## cubic PbTe(100)/trigonal BaSb2O6(10-12) interface
ML-r2SCAN+rVV10 results
remark: this method failed a lab check
interface separation energy: 0.63 J m⁻²

## Ag2B2TeS3(20-1) slab (C2)
ML-DFT (r2SCAN) results
VBM depth below vacuum: 5.45 eV

## Gd2ScCoO6 (Cm)
ML-DFT (r2SCAN) results
m_h*: 5.0 m_0

## Al28Zn5Cr21Pd (P-4m2)
ML-DFT (r2SCAN) results
ΔH_f: -0.15 eV atom⁻¹

## TiTe2/1L InSe
ML-r2SCAN+rVV10 results
W_ad (unrelaxed): 0.25 J m⁻²

## interface of InP with In0.0625Al0.4375Ga0.5As0.5Sb0.5, strained to InP (110)
ML-HSE06 + SOC results
remark: this method failed a lab check
valence band discontinuity ΔE_v (positive if higher in the first layer): -0.67 eV

## In7Ge2Bi10Sb (Pm)
ML-hybrid DFT (HSE06) results
estimated band-gap energy: 0.00 eV

## interface of GaSb with InAlAs (In content 87.5%), strained to In0.3125Ga0.6875Sb (001)
ML-HSE06 + SOC results
remark: this method failed a lab check
conduction band discontinuity ΔE_c (positive if higher in the second layer): -0.63 eV

## orthorhombic MgTe2O5(001) grown on orthorhombic Sr2Nb2O7(010)
ML-r2SCAN+rVV10 with HSE06 band edges results
valence band discontinuity ΔE_v (positive if higher in the film): 2.14 eV

## interface of AlAsP (P content 56.25%) with In0.0625Al0.9375As0.125P0.875, strained to GaAs (001)
ML-HSE06 + SOC results
remark: this method failed a lab check
valence band discontinuity ΔE_v (positive if higher in the first layer): 0.08 eV

## amorphous Ge24As17La59
ML-r2SCAN with HSE06's shift results
remark: a learned potential made the glass; this method failed a lab check
estimated optical band gap E_g from the Tauc plot: 2.07 eV

## ReV2CoP2 (Pmn21), (010) surface
ML-DFT (r2SCAN) results
E_surf: 2.40 J m⁻²

## a-In0.86W0.09Sn0.05O1.66
ML-DFT (r2SCAN) results
remark: a learned potential made the glass
low-frequency dielectric constant: 17.2

## RaGdCuS3 (Cmcm), neutral Ra vacancy (V_{Ra}), in the radium-rich limit
ML-r2SCAN+rVV10 results
defect formation enthalpy ΔH_f: 6.14 eV

## Pd4Cu3Sb(011) slab (Pmma)
ML-r2SCAN+rVV10 results
work function φ: 4.72 eV

## Ta6Pt7La16 (Fm-3m)
ML-DFT (r2SCAN) results
rigidity modulus: 22.5 GPa

## CuZn contact to 6H-SiC(000-1)
ML-r2SCAN with HSE06 band edges results
remark: this method failed a lab check
n-type SBH: 2.32 eV

## MgV2O6 (Pbcn)
ML-DFT (r2SCAN) results
rigidity modulus: 71 GPa

## a-W0.43Ti0.4Al0.17O2.345
ML-r2SCAN with HSE06's shift results
remark: a learned potential made the glass; this method failed a lab check
estimated optical band gap E_g from the Tauc plot: 4.09 eV

## RbNpWO6 (Imma)
ML-DFT (r2SCAN) results
electron effective mass m*: 1.58 m_0

## Au3Cu contact to InP(001)
ML-r2SCAN with HSE06 band edges results
remark: this method failed a lab check
n-type SBH: 0.46 eV

## a-Ba2Y2O5/1L MoS2 heterojunction
ML-r2SCAN with hybrid band edges results
remark: a learned potential made the glass; this method failed a lab check
conduction band offset (insulator relative to the semiconductor): 3.27 eV

## interface of Ba0.5Pb0.5ZrO3 with NaNbO3, strained to Ba0.5Pb0.5TiO3 (001)
an ML model of a dielectric-dependent hybrid + SOC results
remark: this method failed a lab check
valence band discontinuity ΔE_v (positive if higher in the first layer): 0.62 eV

## Sr6Zn5 (Immm)
ML-DFT (r2SCAN) results
ΔH_f: -0.12 eV atom⁻¹